Si3SbAs2O9 (No. 2) by ML-r2SCAN+rVV10 (remark: without LO-TO splitting) → highest-frequency Γ mode without LO–TO splitting 1129 cm^-1
SrCo2(PO4)2 (No. 2) by ML-r2SCAN+U (remark: without LO-TO splitting) → highest-frequency Γ mode without LO–TO splitting 1165 cm^-1